Surrogate-model predictions

Task: estimate the ML-predicted DFT-HSE06 result for interstitial Co next to interstitial Li in wurtzite AlN [P63mc] (remark: shallow levels aren't counted).
Answer: (3+/2+) CTL above the VBM 1.07 eV

Q: What does estimated DFT-HSE06 give for P incorporated on the O sublattice complexed with Mg incorporated on the Hf sublattice in monoclinic HfO2 [P21/c] (remark: shallow levels aren't counted)?
A: The (+/-) CTL above the VBM is 3.2 eV.

Task: estimate the ML-predicted DFT-HSE06 result for interstitial Mn complexed with a missing Al atom in corundum (Al2O3) (remark: shallow levels aren't counted).
Answer: (-/2-) CTL above the VBM 4.9 eV

Q: What does ML-estimated DFT-HSE06 give for interstitial Na complexed with a substitutional Ag impurity in diamond cubic Si (remark: shallow levels aren't counted)?
A: The (0/-) CTL above the VBM is 0.77 eV.

Q: What does ML-DFT-HSE06 give for interstitial Cr complexed with P incorporated on the Si sublattice in alpha-quartz SiO2 [P3221] (remark: shallow levels aren't counted)?
A: The (0/-) CTL above the VBM is 6.13 eV.